These calculated values have been blurred a little, so none is exact

| compound | space group | case | theory | binding energy with pair and constituents neutral [eV] |
|---|---|---|---|---|
| diamond cubic Si | Fd-3m | one C atom in place of a host Si atom paired with the B-on-Si substitution at nearest-neighbour distance | approximate HSE06 | -1.27 |